According to ML-r²SCAN, Zn3SeS2 (R-3m) has a modulus of rigidity of 31.8 GPa. At the ML-r²SCAN+rVV10 with HSE06 band edges level, rhombohedral Ti₅Al₂C₃ (0001) on cubic BaZrO₃ (100) (remark: this method failed a lab check) shows a Φ_Bn of 0.41 eV. According to ML-r²SCAN, a stack with a mixed oxide of beryllium (50%) and neodymium (50%) between amorphous SiO₂ and amorphous HfO₂ (remark: a learned potential made the glass; this method failed a lab check; the HfO2 is largely crystalline) has a ΔV_T of -0.311 V. According to ML-r²SCAN+U and HSE06, CeNi(PO4)2 (P-3m1) has a high-frequency relative permittivity of 3.82. According to ML-HSE, BaCuSF (barium copper sulfide fluoride) (P4/nmm) has an estimated energy gap of 2.78 eV. According to ML-r²SCAN+rVV10, Im-3m Li(100) on I-42d AgAlSe2(101) (remark: this method failed a lab check) has a work of separation of 1.42 J/m². At the ML-r²SCAN level, the (012) surface of Mn2RhPt (Pmmm) shows a surface energy of 2.06 J/m². According to ML-r²SCAN+rVV10, the 1L-WSSe (S side down)/Sn (100) interface has a W_ad (unrelaxed) of 0.39 J/m².